Surrogate-model predictions

When Pca21 Bi2MoO6(120) on Pbcm PbO(100) is calculated with surrogate r²SCAN+rVV10, the work of separation (WoS) is 0.4 J/m^2.
When rhombohedral NaScO2(10-14) covered by α-MoB(001) is calculated with surrogate r²SCAN+rVV10 (remark: this method failed a lab check: work of separation), the work of separation (WoS) is 1.63 J/m^2.
We ran surrogate r²SCAN+rVV10 on hexagonal NbN(10-12) covered by cubic ScAl3(110) and found that its work of separation (WoS) is 3.68 J/m^2.
When rhombohedral FeBO3(0001) covered by orthorhombic BaCl2(001) is calculated with surrogate r²SCAN+rVV10, the work of separation (WoS) is 0.92 J/m^2.
When Fm-3m Yb(100) on Pm-3m KMgF3(110) is calculated with surrogate r²SCAN+rVV10 (remark: this method failed a lab check: work of separation), the work of separation (WoS) is 0.91 J/m^2.
We ran surrogate r²SCAN+rVV10 on hexagonal PtSb(10-11) covered by tetragonal CuAu(110) and found that its work of separation (WoS) is 2.24 J/m^2.
We ran surrogate r²SCAN+rVV10 on Cmc21 MoP2(021) on Fm-3m ThSe(100) and found that its work of separation (WoS) is 1.9 J/m^2.
We ran surrogate r²SCAN+rVV10 on cubic BAs(111)B covered by marcasite-type OsSb2(010) and found that its work of separation (WoS) is 2.2 J/m^2.
When cubic Ge(100) covered by cubic Ca(111) is calculated with surrogate r²SCAN+rVV10 (remark: this method failed a lab check: work of separation), the work of separation (WoS) is 2.63 J/m^2.
We ran surrogate r²SCAN+rVV10 on rhombohedral TlSbTe2(11-20) covered by rhombohedral TlBiS2(0001) and found that its work of separation (WoS) is 0.27 J/m^2.
When I4/m Hf5Te4(110) on P63/mmc Os(0001) is calculated with surrogate r²SCAN+rVV10, the work of separation (WoS) is 2.56 J/m^2.
We ran surrogate r²SCAN+rVV10 on Pm-3m NiAl(111) on P21/c GeS2(001) (remark: this method failed a lab check: work of separation) and found that its work of separation (WoS) is 1.36 J/m^2.
When hexagonal Ru(0001) covered by orthorhombic HfSi(110) is calculated with surrogate r²SCAN+rVV10, the work of separation (WoS) is 4.1 J/m^2.
We ran surrogate r²SCAN+rVV10 on Pm-3m FeCo(110) on C2/m TiO(001) and found that its work of separation (WoS) is 3.08 J/m^2.
We ran surrogate r²SCAN+rVV10 on β-ZrMo2O8(001) covered by orthorhombic La3TaO7(001) and found that its work of separation (WoS) is 1.16 J/m^2.
We ran surrogate r²SCAN+rVV10 on Ca(111) in contact with Ti2N(110) (remark: this method has passed no lab check, and failed one on pairs that react) and found that its interfacial cleavage energy is 1.87 J/m^2.